Machine-learning estimates, not calculations

We ran surrogate HSE06 on interstitial Li next to interstitial vanadium (V, which isn't a vacancy) in monoclinic HfO2 [P21/c] and found that its pair binding energy for neutral defects (positive means attraction) is 1.1 eV.

We ran ML-HSE06 on Sb at a C site next to Te on the C site in diamond and found that its binding energy (positive if they attract) (Sb_C(+1) + Te_C(0) + e⁻ → Sb_C–Te_C(0)) is -0.59 eV.

We ran surrogate HSE06 on an extra F atom between lattice sites with an interstitial Li atom as its nearest neighbour in wurtzite ZnO [P63mc] and found that its binding energy (positive if they attract) (F_i(0) + Li_i(+1) → F_i–Li_i(+1)) is 0.39 eV.

When the Br_Te-Br_Te pair in zinc-blende CdTe [F-43m] is calculated with ML-predicted HSE06, the binding energy associated with Br_Te(+1) + Br_Te(+1) → Br_Te–Br_Te(+2) is -0.14 eV.